These calculated values have been blurred a little, so none is exact.

Note on a cubic ScAl₃(111)/trigonal GaAsO₄(0001) junction (remark: this method failed a lab check: work of separation): work of separation with approximate r2SCAN+rVV10 is about 1.4 J/m².
With exchange and correlation described by approximate r2SCAN+rVV10, the work of separation for an orthorhombic MgTi₂O₅(110)/orthorhombic GeAsSe(001) junction is about 0.32 J/m².
The approximate r2SCAN+rVV10 data give the work of separation for a trigonal Si₃N₄(101̄0)/orthorhombic K₂SO₄(001) junction as about 1.53 J/m².
Method: approximate r2SCAN+rVV10; property: work of separation; structure: a tetragonal OsAl₂(001)/HfO₂(100) [Pca2₁] junction; value: about 2.7 J/m².
For F-43m InSb(110) on Pna21 BiInO3(100), the approximate r2SCAN+rVV10 work of separation is about 0.84 J/m².
For a hexagonal WC(112̄0)/SiO₂(101) [P4₁2₁2] junction (remark: this method failed a lab check: work of separation), approximate r2SCAN+rVV10 gives the work of separation as about 2.3 J/m².
The entry for the diamond-structured C(111)–Ba(110) interface (remark: this method failed its lab check) records the approximate r2SCAN+rVV10 work of separation as 1.28 J/m².
Using approximate r2SCAN+rVV10, we find that the work of separation for TiN(001) on Ta2C(0001) (anti-CdI2 structure) is about 3.33 J/m².
We consider a tetragonal SnF₄(001)/tetragonal YPO₄(110) junction, for which the approximate r2SCAN+rVV10 work of separation is about 0.65 J/m².
In approximate r2SCAN+rVV10, the work of separation associated with a tetragonal MoO₂(100)/orthorhombic AlInN₂(010) [wurtzite (10-10)] junction (remark: this method failed a lab check: work of separation) is about 0.88 J/m².
The approximate r2SCAN+rVV10 work of separation for a cubic FeSi(100)/cubic SrTe(100) junction is about 0.72 J/m².
According to approximate r2SCAN+rVV10, the work of separation for a cubic GeTe(111)/hexagonal CdSe(101̄0) junction equals about 0.6 J/m².
With approximate r2SCAN+rVV10, the work of separation for the NaTaO₃(010)–Sb(0001) interface (remark: this method failed a lab check: a work of adhesion's change between two substrates) is 0.20 J/m².
With exchange and correlation described by approximate r2SCAN+rVV10, the work of separation for the LaB₆(111)–CoAl(110) interface is 2.5 J/m².
